Learned estimates of DFT results for known or invented materials

Formula  Functional  Remark  Energy of formation [eV atom⁻¹]
amorphous Fe53Ni26B21  ML-DFT (r2SCAN)  a learned potential made the glass  -0.01
amorphous Hf67Sc16Ni13Ti4 oxide  ML-r2SCAN+rVV10  a learned potential made the glass  -3.57
a-IGZO (In:Ga:Zn = 53:24:23)  ML-r2SCAN+rVV10  a learned potential made the glass  -1.79
a-B24.2Al11.7Sr7.4O47.6N9.1  ML-r2SCAN+rVV10  a learned potential made the glass  -2.59
a-Si40Y1.2O12.3N46.4  ML-r2SCAN+rVV10  a learned potential made the glass  -1.43
amorphous Bi73Nb27 oxide  ML-r2SCAN+rVV10  a learned potential made the glass  -1.86
amorphous niobium silicon titanium oxide (Nb0.74Si0.14Ti0.12O2.37)  ML-r2SCAN+rVV10  a learned potential made the glass  -2.90
amorphous tin gallium silicon zinc oxide (Sn0.49Ga0.33Si0.12Zn0.06O1.775)  ML-r2SCAN+rVV10  a learned potential made the glass  -1.95
a-Ge-Te-Sb-As (31 at.% Te, 18 at.% Sb and 9 at.% As, balance Ge)  ML-r2SCAN+rVV10  a learned potential made the glass  0.10
amorphous zirconium yttrium titanium oxide (Zr0.53Y0.44Ti0.03O1.78)  ML-r2SCAN+rVV10  a learned potential made the glass  -3.76
a-Te-Zn (8 at.% Zn, balance Te)  ML-r2SCAN+rVV10  a learned potential made the glass  0.06
amorphous hafnium sodium oxide (Hf0.74Na0.26O1.61)  ML-r2SCAN+rVV10  a learned potential made the glass  -3.50
amorphous Sn56Al21Zr16In7 oxide  ML-r2SCAN+rVV10  a learned potential made the glass  -2.33
amorphous In23Ga15S62  ML-r2SCAN+rVV10  a learned potential made the glass  -0.66
amorphous Mo-W alloy (23 at.% W, balance Mo)  ML-DFT (r2SCAN)  a learned potential made the glass  0.37
amorphous indium zinc niobium oxide (In0.6Zn0.27Nb0.13O1.495)  ML-r2SCAN+rVV10  a learned potential made the glass  -1.92
amorphous Te56Ti33Ta11 oxide  ML-r2SCAN+rVV10  a learned potential made the glass  -2.03
amorphous Hf82Ni13Cu5 oxide  ML-r2SCAN+rVV10  a learned potential made the glass  -3.47
amorphous Fe-Co-B-W alloy (30 at.% Co, 23 at.% B and 9 at.% W, balance Fe)  ML-DFT (r2SCAN)  a learned potential made the glass  0.05
amorphous magnesium aluminum silicon oxide (Mg0.46Al0.35Si0.19O1.365)  ML-r2SCAN+rVV10  a learned potential made the glass  -3.07
a-Al22.3Si12.3Sc5.2O48.7N11.4  ML-r2SCAN+rVV10  a learned potential made the glass  -2.81
amorphous B72In15Ga13 oxide  ML-r2SCAN+rVV10  a learned potential made the glass  -2.34
a-Ge-Ag-Te-S (33 at.% Ag, 16 at.% Te and 12 at.% S, balance Ge)  ML-r2SCAN+rVV10  a learned potential made the glass  0.07
a-Sb-In-Zn (29 at.% In and 28 at.% Zn, balance Sb)  ML-r2SCAN+rVV10  a learned potential made the glass  0.01
amorphous lead gallium niobium oxide (Pb0.55Ga0.29Nb0.16O1.385)  ML-r2SCAN+rVV10  a learned potential made the glass  -1.86
amorphous bismuth tungsten indium oxide (Bi0.4W0.37In0.23O2.055)  ML-r2SCAN+rVV10  a learned potential made the glass  -1.90
amorphous Nb39Bi31B18K12 oxide  ML-r2SCAN+rVV10  a learned potential made the glass  -2.34
a-Ge-S-Te-Sb (31 at.% S, 23 at.% Te and 11 at.% Sb, balance Ge)  ML-r2SCAN+rVV10  a learned potential made the glass  -0.08
amorphous W43Ti37Al20 oxide  ML-r2SCAN+rVV10  a learned potential made the glass  -2.72
a-Al34.8Ti9.8O22.1N33.2  ML-r2SCAN+rVV10  a learned potential made the glass  -2.11
amorphous niobium tantalum titanium tungsten oxide (Nb0.39Ta0.27Ti0.2W0.14O2.47)  ML-r2SCAN+rVV10  a learned potential made the glass  -2.87
a-S-As (11 at.% As, balance S)  ML-r2SCAN+rVV10  a learned potential made the glass  0.04